Estimates, from a fitted model

# ML-estimated band gap energy [eV]
InSi4ClO10 5.8
LaBr2F 6.0
GaTeBr 2.4
Zr0.25Sn0.75O2 4.2
Li2Sn0.8Zr0.2TeO6 4.1
Cu0.1Tl1.9S5 1.6
In0.91Y0.09N 1.4
Ga2Se0.34Te2.66 1.2
CoBiClO2 2.5
Bi2O2.89S0.11 2.8
AgCu3TiSe4 1.3
GaYTe3 0.8
ZnTe1.83Se0.05 1.2
Ca3Sc2As4Se16 1.4
Nb2Pb3MnO9 2.4
MnSiN1.88Sb0.12 3.2